{"compound": "cubic ScAs (100) on monoclinic YNbO4 (22-1)", "method": "ML-r2SCAN+rVV10 with HSE06 band edges", "remark": "this method failed a lab check", "Schottky barrier to the conduction band [eV]": 1.10}